| compound | space group | case | theory | remark | result |
|---|---|---|---|---|---|
| Ca$_{6}$Co(CN$_{2}$)$_{2}$N$_{3}$ | #18 | at T = 300 K | ML-r2SCAN | - | monoisotopic lattice thermal conductivity 2.6 W/(m·K) |
| HfBeBC | #164 | - | ML-r2SCAN | - | formation energy -0.6 eV/atom |
| ZnCdTe (6.25% Zn)–Zn$_{0.4375}$Cd$_{0.5625}$Se$_{0.1875}$Te$_{0.8125}$ heterointerface, pseudomorphic on Zn$_{0.5625}$Cd$_{0.4375}$Te(001) | - | - | ML-HSE06 + SOC | this method failed a lab check | conduction band step from the first layer to the second layer 0.0 eV |
| RbAg$_{2}$As | #141 | - | ML-HSE06+D3 | - | predicted VBM–CBM gap 1.5 eV |
| Pb$_{34}$Ge$_{24}$Si$_{42}$ glass | - | - | ML-r2SCAN+rVV10 | a learned potential made the glass | density 6.1 g/cm³ |
| La3CuAl2O9 | P-1 | - | ML-r2SCAN+U | - | shear modulus G 101 GPa |
| ZrAs/InAlAs$_{2}$ (001) contact | - | - | ML-r2SCAN | - | interface energy 0.8 J/m^2 |
| (0 0 1) RbAgCdTe$_{2}$ surface | #119 | - | ML-r2SCAN+rVV10 | - | surface energy 0.3 J/m^2 |
| BaCd$_{2}$F$_{6}$ | #162 | - | ML-r2SCAN+U and HSE06 | - | ε$_{inf}$ 2.2 |
| (0 0 1) ordered PtGe$_{0.5}$Si$_{0.5}$S surface | #4 | - | an ML model of the study of adsorption in HSE06 (starting from r2SCAN's structures) | - | hydrogen adsorption energy calculated with the HSE06 hybrid functional -0.2 eV |
| Pt$_{5}$P$_{2}$Se$_{4}$ bilayer | - | - | ML-r2SCAN+rVV10 | this method failed a lab check | work of separation 0.49 J/m^2 |
| (SiO$_{2}$)$_{0.601}$(La$_{2}$O$_{3}$)$_{0.227}$(TiO$_{2}$)$_{0.172}$ glass | - | - | ML-r2SCAN | a learned potential made the glass | ΔE$_{form}$ -3.3 eV/atom |
| (1 0 $\bar{1}$) SrTaCu$_{3}$BPt$_{4}$ surface | #10 | - | ML-r2SCAN | - | surface energy 1.3 J/m^2 |
| KAg$_{6}$Ca$_{4}$ | #139 | neutral Ag vacancy, Ag-rich regime | ML-r2SCAN | - | formation energy 0.5 eV |
| weberite-type Nd$_{3}$NbO$_{7}$ | #63 | - | ML-r2SCAN | - | electron effective mass 1.9 m_0 |
| ML antimonene contacted by HfN (100) | - | - | ML-r2SCAN+rVV10 | - | unrelaxed W$_{sep}$ 1.8 J/m^2 |